Every entry in this file is a machine-learned estimate of what the listed functional would return, not a calculated or measured result. Some random noise has been added.

In this work, the binding energy E_b (positive means attraction) for neutral defects for Al_i-Pd_i in Ge (germanium) at the ML-estimated hybrid DFT (HSE06) level is 1.33 eV.
Applied to an interface between Tm and SiGe(110) containing substitutional zinc on the Si site (remark: an idealized interface), ML-estimated DFT (r2SCAN) gives the minimum segregation energy (interface minus semiconductor interior, at the most favourable site) as -1.62 eV.
[ML-estimated hybrid DFT (HSE06)] The interstitial trapping energy for the defect in Si made by adding an interstitial titanium atom to the Ge3V cluster (remark: all defects neutral) is about 2.9 eV.
The ML-estimated DFT (r2SCAN) number for the interfacial work of separation (both surfaces relaxed, impurity retained by the one that binds it more strongly) of the CoAl(110)-on-MoB2(10-14) interface carrying hydrogen at a coverage of 1/3 ML (remark: not checked against measurements) is 2.24 J/m2.
Applied to H in an interstitial position neighboring vanadium in an interstitial position in zinc(II) oxide, ML-estimated hybrid DFT (HSE06) gives the complex binding energy for neutral pair from neutral constituents (> 0 is attractive) as 1.1 eV.
Next is In(101) deposited over fluorine at a dose of 5.0e14 cm^-2 on C-terminated W2C(110) (remark: not checked against measurements), where ML-estimated DFT (r2SCAN) puts the work of separation (relaxed separated slabs minus the joined interface, per unit area, with the impurity on its preferred side) at about 0.8 J/m2.
The ML-estimated DFT (r2SCAN) functional places the interfacial segregation energy for the gallium-on-Si substitution placed at the Al2Ti2O7-on-Si(100) interface (remark: an idealized interface; a learned potential made the glass) at 0.16 eV.
Using ML-estimated DFT (r2SCAN), we find that the segregation energy (best interface site versus semiconductor bulk, negative values favour pile-up) for substitutional arsenic located at the Si(111)/Mo3Si boundary (remark: an idealized interface) is -0.64 eV.
Estimated total vacancy-dopant binding energy for a vacancy whose nearest neighbours include four S in diamond cubic Si (Fd-3m) (remark: all defects neutral) (ML-estimated hybrid DFT (HSE06)): 10.86 eV.
Turning to the (Pdᵢ–Tiᵢ) defect complex in C (Fd3̄m, #227), the ML-estimated hybrid DFT (HSE06) binding energy (positive = bound) for neutral defects amounts to 4.0 eV.
